Estimates for ideal, clean interfaces

1. F-43m BN(110)/P21/c As2Se3(010) interface: ML-estimated r2SCAN+rVV10 work of separation 0.34 J/m²
2. I4/mmm Sr3Ti2O7(001)/P63mc PbI2(0001) [4H polytype] interface: ML-estimated r2SCAN+rVV10 work of separation 0.25 J/m²
3. P63/mmc Ti2AlC(0001)/Pm-3m TbZn(100) interface: ML-estimated r2SCAN+rVV10 work of separation 3.37 J/m²
4. Pnma Pt2Ge3(100)/R-3m NaYS2(0001) interface: ML-estimated r2SCAN+rVV10 (remark: this method failed a lab check: work of separation) work of separation 0.91 J/m²